Estimates, from a fitted model

For each compound: ML-estimated fundamental band gap [eV]; ML-estimated volume per atom [Å³ per atom]; ML-estimated formation enthalpy [eV atom⁻¹]; ML-estimated bulk modulus [GPa]; ML-estimated thermal conductivity k [W/(m K)]
Mg0.56Ni0.44O: 3.90 9.27 -2.3 167 14.9
Cu2S10Sb2Sn3: 1.09 21.9 -0.43 39.5 1.06
AlCO3: 6.28 9.03 -2.4 128 9.5
CuGa0.1Cr0.9O2: 3.11 10.91 -1.7 158 4.10
BiTeAsS2: 0.60 26.0 -0.22 38.9 0.66
NdHo3S6: 2.31 22.8 -2.4 79 1.50
In2Se2.4Te0.6 [P61]: 1.53 30.8 -0.60 25.2 0.86
SrGaTaO5: 4.20 13.46 -3.0 114 2.26